Learned estimates of DFT results for known or invented materials.

Compound  Space group  Case  Theory  Result
orthorhombic Ga6 La10 Ni10 Sn9  Pmc2_1, No. 26  -  ML-DFT (r2SCAN)  shear modulus 40.9 GPa
monoclinic Al2 Mg13 O16  C2/m, No. 12  (Mg_Al + Al_Mg) defect complex, charge: 0  ML-DFT (r2SCAN)  energy to exchange two nearby atoms 0.58 eV